Machine-learning estimates for known or invented materials (not calculations).

ML-DFT-r2SCAN run on CoCuNi₂Ge₂ (space group Pmc2₁, #26) finished: spectral extent of optical hyperbolicity = 0.000 eV
ML-DFT-r2SCAN run on Ti4TaNi5Te5 (space group R3m) finished: spectral extent of optical hyperbolicity = 0.000 eV
ML-r2SCAN+rVV10 run on Sr₇MgSb₂As₂N₂ (space group Cmm2, #35) finished: spectral extent of optical hyperbolicity = 0.284 eV
ML-DFT-r2SCAN run on Ta₅Ge (space group Amm2, #38) finished: spectral extent of optical hyperbolicity = 0.000 eV
ML-DFT-r2SCAN run on Ca₂ZnGa₃Si₄Rh₃Au₆ (space group P4̄m2, #115) finished: spectral extent of optical hyperbolicity = 0.000 eV
ML-DFT-r2SCAN run on YZrSi₂ (space group P4/mmm, #123) finished: spectral extent of optical hyperbolicity = 0.000 eV
ML-DFT-r2SCAN run on Hf₂Zr₃Sc₂P₂Se₂ (space group P4/nmm, #129) finished: spectral extent of optical hyperbolicity = 0.000 eV
ML-DFT-r2SCAN run on Ti12Al32Fe7Cu7 (space group Cmmm) finished: spectral extent of optical hyperbolicity = 0.000 eV
ML-DFT-r2SCAN run on BaLa₃In₄Co₂₀P₈ (space group P4/mmm, #123) finished: spectral extent of optical hyperbolicity = 0.000 eV
ML-DFT-r2SCAN run on LaScRu (space group P4/nmm, #129) finished: spectral extent of optical hyperbolicity = 0.000 eV
ML-DFT-r2SCAN run on Y₂In₃Zn₅ (space group Ibam, #72) finished: spectral extent of optical hyperbolicity = 0.000 eV
ML-DFT-r2SCAN run on La₃Bi (space group I4/mmm, #139) finished: spectral extent of optical hyperbolicity = 0.000 eV
ML-DFT-r2SCAN run on PrCoGa₅ (space group P4/mmm, #123) finished: spectral extent of optical hyperbolicity = 0.000 eV
ML-DFT-r2SCAN run on In₂Pd₅Ge₂ (space group P4/mmm, #123) finished: spectral extent of optical hyperbolicity = 0.000 eV
ML-DFT-r2SCAN run on CaZn₂ (space group P6₃/mmc, #194) finished: spectral extent of optical hyperbolicity = 0.000 eV
ML-DFT-r2SCAN run on Ca2LaCo (space group Pnma) finished: spectral extent of optical hyperbolicity = 0.000 eV
ML-DFT-r2SCAN run on AlFe₉CoGe₃ (space group P4/m, #83) finished: spectral extent of optical hyperbolicity = 0.000 eV
ML-DFT-r2SCAN run on CaPt3Ge (space group I4mm) finished: spectral extent of optical hyperbolicity = 0.000 eV
ML-DFT-r2SCAN run on BaPt₂CuGa₄ (space group R3̄m, #166) finished: spectral extent of optical hyperbolicity = 0.002 eV
ML-DFT-r2SCAN run on Pd₅Al (space group Cm, #8) finished: spectral extent of optical hyperbolicity = 0.000 eV
ML-DFT-r2SCAN run on Sr₃Os₂Sn₇ (space group Cmmm, #65) finished: spectral extent of optical hyperbolicity = 0.000 eV
ML-r2SCAN+rVV10 run on EuZn₂As₂ (space group P3̄m1, #164) finished: spectral extent of optical hyperbolicity = 0.000 eV
ML-DFT-r2SCAN run on La5Y4Cu4 (space group I4/m) finished: spectral extent of optical hyperbolicity = 0.000 eV
ML-DFT-r2SCAN run on Sc2SbTe (space group Pnma) finished: spectral extent of optical hyperbolicity = 0.000 eV
ML-DFT-r2SCAN run on ordered Ba₀.₅Sr₀.₅In₅ (space group Pmmm, #47) finished: spectral extent of optical hyperbolicity = 0.000 eV
ML-DFT-r2SCAN run on Y₅Rh₂Cu (space group Pbam, #55) finished: spectral extent of optical hyperbolicity = 0.000 eV
ML-DFT-r2SCAN run on Nd₆LaIn₂ (space group P6̄2m, #189) finished: spectral extent of optical hyperbolicity = 0.000 eV
ML-DFT-r2SCAN run on MnFe₆H (space group I4/mmm, #139) finished: spectral extent of optical hyperbolicity = 0.000 eV
ML-DFT-r2SCAN run on AgIr₂Zn (space group I4̄m2, #119) finished: spectral extent of optical hyperbolicity = 0.000 eV
ML-r2SCAN+rVV10 run on Sr₂₄Y₁₆Bi₂₅Pt₅ (space group R3̄m, #166) finished: spectral extent of optical hyperbolicity = 0.000 eV
ML-DFT-r2SCAN run on Cu₃AgBe₂ (space group Imm2, #44) finished: spectral extent of optical hyperbolicity = 0.000 eV
ML-DFT-r2SCAN run on V₆Cr₄Mo₅Pd₃Rh₁₈ (space group P3̄1m, #162) finished: spectral extent of optical hyperbolicity = 0.000 eV